Source of all values: a machine-learned model estimating the named method's output, not calculations or measurements. Some random noise has been added.

Applied to Ag(111) on NiSi2(111) with 12.0 Cl atoms per square nanometre trapped beneath the film (remark: not checked against measurements), ML-predicted r²SCAN gives the work of separation (relaxed, with the impurity staying on whichever surface gives the lower energy) as 1.19 J/m².
The value we adopt for the ML-predicted r²SCAN separation energy per unit area (after relaxation, impurity kept on the side that minimizes the energy) of Cu(001)/MoSi2(001) with C at 0.62 monolayer coverage between film and substrate (remark: not checked against measurements) is 1.4 J/m².
The ML-predicted r2SCAN+rVV10 number for the work of separation after relaxation of the Cu(111)-on-Si-terminated W5Si3(110) interface carrying 0.17 ML of Cl (remark: this method has passed no lab check, and failed one on pairs that react) is 1.1 J/m².
Using ML-predicted r2SCAN+rVV10, we find that the work of separation after relaxation for the Ga(010)/Y2O3(110) junction incorporating 11.4 atoms/nm² of H (remark: this method failed a lab check: a work of adhesion's change between two substrates) is 1.0 J/m².
This section concerns the Sb(0001)/β-gallia-type Al2O3(100) interface after the addition of Al at an areal density of 13.3 nm^-2 (remark: this method failed a lab check: a work of adhesion's change between two substrates), whose work of separation in ML-predicted r2SCAN+rVV10 is 0.53 J/m².
If ML-predicted r2SCAN+rVV10 is used for Rh(001) deposited over Ti at a coverage of 0.88 ML on AlF3(10-10) (remark: this method failed a lab check: a work of adhesion's change between two substrates), the resulting interfacial work of separation is about 1.3 J/m².
Using ML-predicted r2SCAN+rVV10, we find that the work of separation after relaxation for a film of W(110) on SrMoO3(110) with a sheet density of 1.2e15 S atoms per cm² at the interface (remark: this method has passed no lab check, and failed one on pairs that react) is 1.3 J/m².
Density functional theory with ML-predicted r²SCAN puts the relaxed work of separation (cost per unit area of detaching the film, with the impurity on the more favourable face) for the Sn(100)-on-PtSi(210) interface carrying 2.8e14 C atoms per square centimetre (remark: not checked against measurements) at about 1.6 J/m².
